Machine-learning estimates for materials that may not exist (not calculations):

Task: estimate the ML-r²SCAN with HSE06's shift result for amorphous Hf59B15Ca14P12 oxide (remark: a learned potential made the glass; this method failed a lab check).
Answer: predicted Tauc gap 5.81 eV

Task: estimate the ML-r²SCAN with HSE06's shift result for amorphous Sn25.2In5Hf1.7W1.7O66.4 (remark: a learned potential made the glass; this method failed a lab check).
Answer: predicted Tauc gap 2.65 eV

Q: What does ML-r²SCAN with HSE06's shift give for amorphous Cu91La9 oxide (remark: a learned potential made the glass; this method failed a lab check)?
A: The predicted Tauc gap is 3.28 eV.

Task: estimate the ML-r²SCAN with HSE06's shift result for amorphous Zr70Nb25Hf5 oxide (remark: a learned potential made the glass; this method failed a lab check).
Answer: predicted Tauc gap 4.42 eV

Q: What does ML-r²SCAN with HSE06's shift give for amorphous Ti16.6Ta8.3Zr7O68.1 (remark: a learned potential made the glass; this method failed a lab check)?
A: The predicted Tauc gap is 4.21 eV.

Q: What does ML-r²SCAN with HSE06's shift give for amorphous Hf27.4Al5.1Ti1.7O65.8 (remark: a learned potential made the glass; this method failed a lab check)?
A: The predicted Tauc gap is 4.57 eV.

Task: estimate the ML-r²SCAN with HSE06's shift result for amorphous Hf48W39Ba13 oxide (remark: a learned potential made the glass; this method failed a lab check).
Answer: predicted Tauc gap 4.32 eV

Q: What does ML-r²SCAN with HSE06's shift give for amorphous B21.6La14Al4.4O60 (remark: a learned potential made the glass; this method failed a lab check)?
A: The predicted Tauc gap is 6.41 eV.

Q: What does ML-r²SCAN with HSE06's shift give for amorphous Si64Ga36 oxynitride with 37% N (remark: a learned potential made the glass; this method failed a lab check)?
A: The predicted Tauc gap is 4.34 eV.

Q: What does ML-r²SCAN with HSE06's shift give for amorphous Ta78Zr14La8 oxide (remark: a learned potential made the glass; this method failed a lab check)?
A: The predicted Tauc gap is 4.73 eV.

Q: What does ML-r²SCAN with HSE06's shift give for amorphous Hf21.8Sr12.6La3.8O61.8 (remark: a learned potential made the glass; this method failed a lab check)?
A: The predicted Tauc gap is 5.44 eV.

Task: estimate the ML-r²SCAN with HSE06's shift result for amorphous Hf35Ti3.5O30.8N30.8 (remark: a learned potential made the glass; this method failed a lab check).
Answer: predicted Tauc gap 3.08 eV

Q: What does ML-r²SCAN with HSE06's shift give for amorphous Si24.5Zn7.3Y4.8O63.4 (remark: a learned potential made the glass; this method failed a lab check)?
A: The predicted Tauc gap is 5.56 eV.

Task: estimate the ML-r²SCAN with HSE06's shift result for amorphous Hf22.1Si7.5Sc4.4O65.9 (remark: a learned potential made the glass; this method failed a lab check).
Answer: predicted Tauc gap 5.69 eV

Task: estimate the ML-r²SCAN with HSE06's shift result for amorphous indium-germanium-arsenic-selenium (19 at.% In, 30 at.% Ge, 8 at.% As and 43 at.% Se) (remark: a learned potential made the glass; this method failed a lab check).
Answer: predicted Tauc gap 0.61 eV

Task: estimate the ML-r²SCAN with HSE06's shift result for amorphous gallium-germanium-silicon-arsenic (58 at.% Ga, 23 at.% Ge, 11 at.% Si and 8 at.% As) (remark: a learned potential made the glass; this method failed a lab check).
Answer: predicted Tauc gap 0.85 eV

Q: What does ML-r²SCAN with HSE06's shift give for amorphous magnesium-tellurium-selenium-sulfur (32 at.% Mg, 8 at.% Te, 47 at.% Se and 13 at.% S) (remark: a learned potential made the glass; this method failed a lab check)?
A: The predicted Tauc gap is 1.95 eV.

Q: What does ML-r²SCAN with HSE06's shift give for amorphous germanium-tellurium-selenium (8 at.% Ge, 50 at.% Te and 42 at.% Se) (remark: a learned potential made the glass; this method failed a lab check)?
A: The predicted Tauc gap is 0.79 eV.

Q: What does ML-r²SCAN with HSE06's shift give for amorphous indium-germanium-selenium (15 at.% In, 30 at.% Ge and 55 at.% Se) (remark: a learned potential made the glass; this method failed a lab check)?
A: The predicted Tauc gap is 0.97 eV.

Task: estimate the ML-r²SCAN with HSE06's shift result for amorphous Zn19.9W11.2Ge5.1O63.8 (remark: a learned potential made the glass; this method failed a lab check).
Answer: predicted Tauc gap 4.12 eV

Q: What does ML-r²SCAN with HSE06's shift give for amorphous W26Te74 (remark: a learned potential made the glass; this method failed a lab check)?
A: The predicted Tauc gap is 1.12 eV.

Task: estimate the ML-r²SCAN with HSE06's shift result for amorphous hafnium-strontium-phosphorus (47 at.% Hf, 46 at.% Sr and 7 at.% P) (remark: a learned potential made the glass; this method failed a lab check).
Answer: predicted Tauc gap 2.13 eV

Task: estimate the ML-r²SCAN with HSE06's shift result for amorphous Zr18.7Al13.1Pb5.6O62.6 (remark: a learned potential made the glass; this method failed a lab check).
Answer: predicted Tauc gap 4.39 eV

Q: What does ML-r²SCAN with HSE06's shift give for amorphous calcium-tin-antimony-selenium (20 at.% Ca, 11 at.% Sn, 39 at.% Sb and 30 at.% Se) (remark: a learned potential made the glass; this method failed a lab check)?
A: The predicted Tauc gap is 0.83 eV.